Surrogate-model predictions for real and hypothetical materials (not calculations)

We ran ML-r2SCAN+rVV10 on the (001) tetragonal PSSe surface (P4/nmm) and found that its electron work function is 4.96 eV.
We ran ML-r2SCAN+rVV10 on amorphous Al0.54Sr0.25Hf0.21O1.48 (remark: a learned potential made the glass) and found that its volumetric mass density is 4.90 g/cm³.
We ran ML-DFT (r2SCAN) on trigonal Y3Ru9Si2As (P3m1) and found that its plasma energy ħω_p is 2.46 eV.
We ran ML-r2SCAN+rVV10 on K3Ce2In4Br9 (Immm) and found that its bulk modulus K is 17.6 GPa.
When the (11-20) surface of SiZr (R3m) is calculated with an ML model of the study of adsorption in HSE06+D4 (starting from r2SCAN's structures), the HSE06+D4 adsorption energy of hydrogen is -0.51 eV.
We ran ML-r2SCAN+rVV10 with HSE06 band edges on R-3m Ti5Al2C3(0001) on I4/mmm Ba2ZrO4(001), fit 2 (remark: this method failed a lab check) and found that its n-type Schottky barrier is 0.20 eV.
We ran ML-DFT (r2SCAN) on monoclinic Bi4MnOS6 (Cm) (remark: without LO-TO splitting) and found that its highest phonon wavenumber at q = 0 (without LO–TO splitting) is 401 cm⁻¹.
When orthorhombic Mg2ScAlO5 (Cmcm) is calculated with ML-DFT (r2SCAN), the total (electronic + ionic) dielectric constant is 14.8.